Estimated by a model fitted to DFT

Ta₂C(101̄0) (P3̄m1) deposited on Y₃Ge₄(001) (Cmcm) was studied in surrogate r²SCAN+rVV10, where its work of separation W_sep equals 3.4 J m⁻².

Within surrogate r²SCAN+rVV10, R32 Ni3Se2(11-20) on Fm-3m Th(110) is found to have a work of separation W_sep of 4.2 J m⁻².

Within surrogate r²SCAN+rVV10, MgSiAs₂(110) (I4̄2d) deposited on MgO(100) (Fm3̄m) is found to have a work of separation W_sep of 0.3 J m⁻².

Within surrogate r²SCAN+rVV10, Ag(001) on ZrSi(210) (FeB structure) (remark: this method has passed no lab check, and failed one on pairs that react) is found to have a work of separation W_sep of 2.1 J m⁻².

SrPd₂(110) (Fd3̄m) deposited on ScNiBi(110) (F4̄3m) was studied in surrogate r²SCAN+rVV10 (remark: this method failed a lab check: work of separation), where its work of separation W_sep equals 2.2 J m⁻².

Within surrogate r²SCAN+rVV10, HfIr₃(111) (Pm3̄m) deposited on Ni₃S₂(011̄2) (R32) is found to have a work of separation W_sep of 3.4 J m⁻².

ZrB₁₂(100) (Fm3̄m) deposited on Ti₂GaC(0001) (P6₃/mmc) was studied in surrogate r²SCAN+rVV10, where its work of separation W_sep equals 5.1 J m⁻².

Within surrogate r²SCAN+rVV10, Cmcm Hf3AlN(001) on P-3m1 CaCd2As2(0001) (remark: this method failed a lab check: work of separation) is found to have a work of separation W_sep of 1.7 J m⁻².

Within surrogate r²SCAN+rVV10, TiSi(210) (Pnma) deposited on HoTe(100) (Fm3̄m) is found to have a work of separation W_sep of 1.4 J m⁻².

MnPt(001) (P4/mmm) deposited on BiOBr(001) (P4/nmm) was studied in surrogate r²SCAN+rVV10 (remark: this method failed a lab check: work of separation), where its work of separation W_sep equals 0.7 J m⁻².

Li(110) on ZrSiO4(100) (zircon structure) was studied in surrogate r²SCAN+rVV10 (remark: this method failed a lab check: a work of adhesion's change between two substrates), where its work of separation W_sep equals 1.2 J m⁻².

Pnma SrGd2O4(001) on P21/m HfS3(001) was studied in surrogate r²SCAN+rVV10, where its work of separation W_sep equals 0.5 J m⁻².

Within surrogate r²SCAN+rVV10, V₅Si₃(100) (I4/mcm) deposited on LiO(101̄2) (P6₃/mmc) (remark: this method failed a lab check: work of separation) is found to have a work of separation W_sep of 6.4 J m⁻².

Within surrogate r²SCAN+rVV10, Nb(111) (Im3̄m) deposited on V₃Ge(111) (Pm3̄n) is found to have a work of separation W_sep of 4.4 J m⁻².

Within surrogate r²SCAN+rVV10, TaN(112̄0) (P6̄m2) deposited on Pd₂Ge(112̄1) (P6̄2m) is found to have a work of separation W_sep of 3.2 J m⁻².

In(001) (I4/mmm) deposited on MoC(101̄0) (P6̄m2) was studied in surrogate r²SCAN+rVV10, where its work of separation W_sep equals 1.9 J m⁻².

Within surrogate r²SCAN+rVV10, LaPb₃(111) (Pm3̄m) deposited on MoTe₂(0001) (P6₃/mmc) (remark: this method failed a lab check: work of separation) is found to have a work of separation W_sep of 0.5 J m⁻².

Mg(0001) on Mo₂N(101) (anti-anatase structure) was studied in surrogate r²SCAN+rVV10 (remark: this method has passed no lab check, and failed one on pairs that react), where its work of separation W_sep equals 2.5 J m⁻².

Within surrogate r²SCAN+rVV10, BaGeO₃(001) (P2₁2₁2₁) deposited on CsBr(110) (Pm3̄m) is found to have a work of separation W_sep of 0.4 J m⁻².

ScPt₃(100) (Pm3̄m) deposited on CrB(111) (Cmcm) was studied in surrogate r²SCAN+rVV10, where its work of separation W_sep equals 4.1 J m⁻².

Within surrogate r²SCAN+rVV10, CuTe(001) (Pmmn) deposited on W(110) (Im3̄m) is found to have a work of separation W_sep of 1.8 J m⁻².

Within surrogate r²SCAN+rVV10, K(110) (Im3̄m) deposited on Pt₃Ge₂(100) (Pnma) is found to have a work of separation W_sep of 1.5 J m⁻².

Within surrogate r²SCAN+rVV10, TbHg(100) (Pm3̄m) deposited on YNi₂(100) (Fd3̄m) is found to have a work of separation W_sep of 3.3 J m⁻².

Nb₃Au(110) (Pm3̄n) deposited on CoSi₂(110) (Fm3̄m) was studied in surrogate r²SCAN+rVV10, where its work of separation W_sep equals 4.2 J m⁻².